Surrogate-model predictions

formula & symmetry & system & method & result \\
\hline
zinc-blende SiGe & F-43m & Sb substituting for Si next to the Be interstitial, an ordered alloy & surrogate HSE06 & neutral complex dissociation energy 0.22 eV \\
3C-SiC & - & S in place of one C atom beside Pd substituting for C & ML-predicted HSE06 & neutral binding energy 2.32 eV \\
wurtzite GaN & - & substitutional Be on the Ga sublattice next to a Si atom occupying a N site & estimated HSE06 & binding energy with the Fermi level at the valence band's top 4.28 eV \\
C & Fd-3m & 1NN complex of the F interstitial with an interstitial N atom & estimated HSE06 & energy lowering upon pairing, F_i(-1) + N_i(0) → F_i–N_i(-1) 1.11 eV \\
BN & F-43m & C_B-Zn_B complex & ML-predicted HSE06 & binding energy of the complex formed via C_B(+1) + Zn_B(-1) → C_B–Zn_B(0) 1.07 eV \\
cubic In2O3 & - & V_In-V_In complex & estimated HSE06 & binding energy evaluated at the host's own trapped hole's level 0.28 eV \\
zinc-blende GaAs & - & In on Ga's site next to Sr on Ga's site & ML-HSE06 & binding energy evaluated at the conduction band's bottom -0.03 eV \\
β-Si3N4 & - & C_N-P_N pair & surrogate HSE06 & complex binding energy, C_N(+1) + P_N(+2) → C_N–P_N(+3) 0.77 eV \\
wurtzite AlN & P63mc & single As atom replacing Al as a nearest neighbour of C on the N sublattice & ML-HSE06 & binding energy of the 0 complex 1.79 eV \\
diamond cubic Si & - & Mg_Si substitutional defect next to substitutional Sb on the Si site & estimated HSE06 & binding energy (positive if they attract) (Mg_Si(0) + Sb_Si(+1) → Mg_Si–Sb_Si(+1)) 0.68 eV \\
β-Ga2O3 & - & nearest-neighbour pair of the Fe-on-Ga substitution and the C_O substitutional defect & surrogate HSE06 & binding energy (attraction positive) for C_O(+4) + Fe_Ga(+1) → C_O–Fe_Ga(+5) 0.16 eV \\
molybdenite (MoS2) & P63/mmc & nearest-neighbour configuration of the Sn-on-Mo substitution and C occupying one S site & estimated HSE06 & defect-pair binding energy for C_S(-1) + Sn_Mo(-1) → C_S–Sn_Mo(-2) 0.43 eV \\
sapphire (Al2O3) & - & interstitial Ni and a single Ga atom replacing O on neighbouring sites & estimated HSE06 & binding energy of the pair in charge state +1 1.64 eV \\
o-HfO2 & Pca21 & 1NN complex of a single Lu atom replacing Hf with W on the Hf sublattice & surrogate HSE06 & stabilization energy of the pair in Lu_Hf(-1) + W_Hf(-6) → Lu_Hf–W_Hf(-7) -0.57 eV \\
bulk 2H-WSe2 & - & La on W's site next to interstitial C & ML-estimated HSE06 & binding energy (positive if they attract) (La_W(-1) + C_i(+2) → La_W–C_i(+1)) 1.47 eV \\
cubic Sc2O3 & - & Ca_Sc substitutional defect next to a single P atom replacing Sc & surrogate HSE06 & binding energy (positive if they attract) (Ca_Sc(-1) + P_Sc(0) → Ca_Sc–P_Sc(-1)) 0.32 eV \\
rutile GeO2 & - & nearest-neighbour configuration of La on the Ge sublattice and substitutional Be on the Ge site & estimated HSE06 & Fermi-level-dependent binding energy at mid-gap 0.2 eV \\
tetragonal SrTiO3 & - & C on O's site next to Ga on Sr's site & ML-estimated HSE06 & reaction energy gain for C_O(+6) + Ga_Sr(+1) → C_O–Ga_Sr(+7) 0.91 eV \\
ceria (CeO2) & Fm-3m & first-neighbour pair formed by Mn on the Ce sublattice and a single Hf atom replacing Ce & surrogate HSE06 & binding energy for all-neutral constituents 0.22 eV \\
InGaZnO4 & P2/m & Nb on In's site next to Si on Zn's site, an ordered alloy & ML-estimated HSE06 & Fermi-level-dependent binding energy at the valence band's top -0.93 eV \\
zinc-blende BAs & - & carbon replacing an arsenic atom next to substitutional yttrium on the boron sublattice & ML-HSE06 & binding energy (positive if they attract) (Fermi level at the valence band's top) 1.09 eV \\
rutile SnO2 & - & nearest-neighbor pair of a missing tin atom and lithium at a tin site & estimated HSE06 & fixed-charge binding energy (q = -1) 2.09 eV \\
wurtzite ZnO & P63mc & arsenic in place of one oxygen atom paired with a Li_i interstitial & surrogate HSE06 & binding energy with pair and constituents neutral 1.79 eV \\
hafnon, HfSiO4 & - & Cd_Hf-Cl_O complex & surrogate HSE06 & complex binding energy for total charge +2 1.05 eV \\